Output of a DFT surrogate for real and hypothetical materials (not calculations).

When the interface of SrxPb1−xTiO3 (x = 0.5) with PbZrO3, pseudomorphic on SrSn0.75Ti0.25O3(001) is calculated with an ML model of a dielectric-dependent hybrid + SOC (remark: this method failed a lab check), the valence band offset ΔE_v (positive if lower in PbZrO3) is 0.1 eV.